Estimates, from a fitted model

Columns: ML-estimated band gap [eV]; ML-estimated bulk modulus [GPa]; ML-estimated isotropic shear modulus [GPa]; ML-estimated total thermal conductivity [W/(m K)]
Ba₀.₉₆Ru₀.₀₄CO₃ = 3.74 51 23.1 2.03
RbScSi₂O₆ = 6.43 90 56 3.54
Al₂.₅₆In₀.₄₄Si₀.₀₀₁N₃ = 4.59 187 111 14.8
Sr₁.₈Ba₀.₂SnSe₅ = 1.70 36.0 18.6 0.60
Pna21 Cs0.8Li0.2Ca2Nb3O10 = 3.72 97 52 1.18
Cs₀.₉₄K₀.₀₆Tl₀.₉Cl₃ = 2.48 17.2 7.4 0.475
Gd2SBr2O11 = 5.09 53 23.1 1.50
Ge₀.₀₂W₀.₉₈S₂ = 2.06 57 41.6 94
Ti₀.₉₄Mg₀.₀₆O₂ = 3.22 197 88 5.8
CsY₀.₇Lu₆.₃O₁₁ = 5.36 135 67 2.16
V15Pt3Se28 = 0.27 65 29.4 1.77
CuO₀.₀₄Cl₀.₉₆ = 3.17 39.8 9.6 0.67
Bi₄Sr₃S₉ = 1.08 45.1 25.4 0.86
Sr0.94Mg0.06Te = 3.49 37.6 22.5 3.34
ZnTl₂GeO₄ = 3.21 51 19.6 1.31
Zr₀.₉₈Cu₀.₀₂O₂ = 5.03 179 91 7.3
Sb₂S₀.₁₅Se₂.₈₅ = 1.16 29.5 14.0 0.80
Cu₂B₄Se₇ = 2.36 71 41.7 6.6
HoH₁.₃₂O₀.₆₈ = 2.61 104 64 4.97
Yb₁.₁₄Cu₀.₈₆O₃ = 1.78 157 62 4.39
MnRu2MoO7 = 1.03 118 42.1 3.36
CaCuSbSe3 = 1.30 41.2 21.4 0.79
TlGdBaSe₃ = 2.11 36.7 20.9 0.76
RbHoTe2 = 2.38 30.0 18.3 1.58
In1.96Pb0.04O3.057 = 3.36 179 64 9.3
Mg₀.₇₃₅Zn₀.₂₄₅Cu₁.₉₇Si₀.₉₃Ge₀.₀₉Se₄ = 2.17 70 24.7 1.26
In₄TeAs₄Hg = 0.19 54 23.8 2.12
Sn₃ZnK₂Se₈ = 1.99 19.6 10.5 0.72
MnTe₀.₉Se₀.₁ = 1.74 38.8 18.9 1.75
Pnma BiInS₃ = 1.35 44.0 21.2 0.81
Cu₀.₄Zn₂.₆InS₄ = 2.39 67 27.4 3.91
Ga₁.₆Cu₀.₂S₂.₈ = 2.56 50.1 24.8 3.02